About these data: all values are estimated by a machine-learned model of the named method and are neither calculated nor measured. Some random noise has been added.

Based on ML-predicted r²SCAN+rVV10, the relaxed work of adhesion for Cu(001) on CaF2(111) with 13.1 atoms of Mg per square nanometre trapped beneath the film (remark: this method failed a lab check: a work of adhesion's change between two substrates) is estimated at 0.69 J/m2.
Within the ML-predicted r²SCAN+rVV10 approximation, the relaxed adhesion energy (work per area to split the interface, minimized over which surface keeps the impurity) for the W(110)-on-TiC(001) interface carrying 9.5e14 atoms/cm² of Cl (remark: this method has passed no lab check, and failed one on pairs that react) takes the value about 0.54 J/m2.
The value we adopt for the ML-predicted r²SCAN+rVV10 work of separation after relaxation of Cu(001) on TiSi-terminated Ti5Si3(10-11) with H at a coverage of 0.84 ML where the two meet (remark: this method has passed no lab check, and failed one on pairs that react) is about 2.3 J/m2.
We consider Rh(001) on CaF2(111) with 3.0e14 P atoms per square centimetre trapped beneath the film (remark: not checked against measurements), for which the ML-predicted r2SCAN work of separation (relaxed separated slabs minus the joined interface, per unit area, with the impurity on its preferred side) is 0.09 J/m2.
Here the work of separation after relaxation for the interface between Ir(111) and YTaO4(010) containing Cl at a coverage of 0.31 ML (remark: not checked against measurements) is given by ML-predicted r2SCAN as about 0.2 J/m2.
With ML-predicted r²SCAN+rVV10, the relaxed interfacial work of separation for the Pd(111)-on-CaO(110) interface carrying S at 7.7 atoms per nm² (remark: this method failed a lab check: a work of adhesion's change between two substrates) is 1.3 J/m2.
For an overlayer of Al(111) on HfSi2(101) with 10.7 atoms/nm² of Mn at the buried interface (remark: this method has passed no lab check, and failed one on pairs that react), the ML-predicted r²SCAN+rVV10 separation energy per unit area (after relaxation, impurity kept on the side that minimizes the energy) is about 4.7 J/m2.
ML-predicted r²SCAN+rVV10 | CuZn(110) on Ni2B(101) with 9.4 atoms/nm² of Mg where the two meet (remark: this method has passed no lab check, and failed one on pairs that react) | separation energy per unit area (after relaxation, impurity kept on the side that minimizes the energy) | 2.32 J/m2
Turning to Mg(0001) bonded to W-terminated WC(0001) with 1.00 ML of Cr in between (remark: this method has passed no lab check, and failed one on pairs that react), the ML-predicted r²SCAN+rVV10 interfacial work of separation (both surfaces relaxed, impurity retained by the one that binds it more strongly) amounts to about 2.46 J/m2.
System: Ru(0001) on NbC(001) with an amount of Cl equivalent to 0.86 ML trapped beneath the film (remark: not checked against measurements); functional: ML-predicted r2SCAN; relaxed work of separation (impurity left on the energetically preferred surface): about 1.4 J/m2.
Result for Pd(111)/baddeleyite-type HfO2(111) with Cr at a dose of 4.1e14 cm^-2 between film and substrate (remark: this method failed a lab check: a work of adhesion's change between two substrates), ML-predicted r²SCAN+rVV10 level, work of separation (relaxed, with the impurity staying on whichever surface gives the lower energy): 1.5 J/m2.
Result for the Ag(111)/Ta-terminated ε-TaN-type TaN(0001) interface with Mn at a coverage of 1/4 ML (remark: not checked against measurements), ML-predicted r2SCAN level, work of separation (relaxed separated slabs minus the joined interface, per unit area, with the impurity on its preferred side): 2.86 J/m2.
ML-predicted r²SCAN+rVV10 predicts the relaxed separation work for B-terminated TiB2(0001) covered first with 12.6 atoms/nm² of O and then with Li(110) (remark: this method has passed no lab check, and failed one on pairs that react) to be 1.1 J/m2.
For a layer of TiN(001) on a substrate of Ru-terminated RuSi(111) with Cr at 6.8 atoms per nm² sandwiched between them (remark: not checked against measurements), ML-predicted r2SCAN gives the impurity-modified work of separation as 2.5 J/m2.
For an overlayer of Ti(0001) on Ti-terminated Ti5Si3(10-11) with C at 12.3 atoms per nm² at the buried interface (remark: this method has passed no lab check, and failed one on pairs that react), we find the ML-predicted r²SCAN+rVV10 relaxed interfacial work of separation to be 3.7 J/m2.
Evaluating the relaxed interfacial work of separation for the interface between Ir(111) and B-terminated TiB2(0001) containing 3.6e14 atoms/cm² of Ti (remark: this method has passed no lab check, and failed one on pairs that react) with ML-predicted r²SCAN+rVV10 gives about 4.0 J/m2.
According to ML-predicted r²SCAN+rVV10, the relaxed separation energy per unit area for a film of Ag(111) on ε-TaN-type TaN(10-11) with C at 7.2 atoms per nm² at the interface (remark: this method has passed no lab check, and failed one on pairs that react) equals 1.5 J/m2.
Within ML-predicted r2SCAN, the work of separation (relaxed separated slabs minus the joined interface, per unit area, with the impurity on its preferred side) for Nb(110) deposited over O at an areal density of 12.3 nm^-2 on polar orthorhombic hafnia-type HfO2(210) (remark: not checked against measurements) comes to 1.02 J/m2.
